Y6RhSe5 [C2/m], (10-1) surface by ML-DFT (r2SCAN) → surface energy per unit area 0.68 J/m2
amorphous Bi65As19Pb16 oxide by ML-DFT (r2SCAN) (remark: a learned potential made the glass) → static k value 22.4